Estimated by a model fitted to DFT

Task: estimate the ML-estimated r²SCAN+rVV10 result for 6H SiC(0001)B on R3m MoS2(0001).
Answer: ideal work of separation 0.64 J/m2

Task: estimate the ML-estimated r²SCAN+rVV10 result for cubic Xe (111) covered by hexagonal WS₂ (0001).
Answer: ideal work of separation 0.13 J/m2

Q: What does ML-estimated r²SCAN+rVV10 give for orthorhombic PtF₄ (010) covered by cubic K₂Se (111)?
A: The ideal work of separation is 1.8 J/m2.

Task: estimate the ML-estimated r²SCAN+rVV10 result for rhombohedral ZnCO₃ (101̄4) covered by monoclinic TaSb₂ (101̄) (remark: this method failed a lab check: work of separation).
Answer: ideal work of separation 0.35 J/m2

Task: estimate the ML-estimated r²SCAN+rVV10 result for WC-type ZrTe (101̄1) covered by trigonal Ti₃O (101̄0).
Answer: ideal work of separation 2.69 J/m2

Q: What does ML-estimated r²SCAN+rVV10 give for rhombohedral CdCl₂ (0001) covered by CsCl-type TiTc (111) (remark: this method failed a lab check: work of separation)?
A: The ideal work of separation is 0.68 J/m2.

Q: What does ML-estimated r²SCAN+rVV10 give for a Be (0001)/Hf-terminated SrHfO₃ (101) (orthorhombic perovskite type) stack (remark: this method failed a lab check: a work of adhesion's change between two substrates)?
A: The ideal work of separation is 1.29 J/m2.

Task: estimate the ML-estimated r²SCAN+rVV10 result for cubic CdS (110) covered by SiC (110) [F4̄3m].
Answer: ideal work of separation 1.6 J/m2

Task: estimate the ML-estimated r²SCAN+rVV10 result for trigonal MgI₂ (0001) covered by low-pressure Mg₃BN₃ (101̄0).
Answer: ideal work of separation 0.25 J/m2

Q: What does ML-estimated r²SCAN+rVV10 give for R-3 MgPSe3(0001) on P63mc GaN(0001)A?
A: The ideal work of separation is 1.07 J/m2.

Q: What does ML-estimated r²SCAN+rVV10 give for tetragonal BaNb₇O₉ (001) covered by P-Ti₃AlC (100)?
A: The ideal work of separation is 3.41 J/m2.

Q: What does ML-estimated r²SCAN+rVV10 give for Fm-3m Pd(100) on Pm-3m VRh3(110)?
A: The ideal work of separation is 4.94 J/m2.

Q: What does ML-estimated r²SCAN+rVV10 give for trigonal SrMg₂As₂ (0001) covered by tetragonal CrO₂ (101) (remark: this method failed a lab check: work of separation)?
A: The ideal work of separation is 1.54 J/m2.

Task: estimate the ML-estimated r²SCAN+rVV10 result for Pm-3m ZrIr3(100) on P-6m2 NbN(10-11).
Answer: ideal work of separation 4.81 J/m2

Q: What does ML-estimated r²SCAN+rVV10 give for tetragonal CaHCl (001) covered by rock-salt NbN (100) (remark: this method failed a lab check: work of separation)?
A: The ideal work of separation is 0.46 J/m2.

Q: What does ML-estimated r²SCAN+rVV10 give for orthorhombic PtGe₂ (010) covered by hexagonal BaAg₅ (101̄0)?
A: The ideal work of separation is 2.03 J/m2.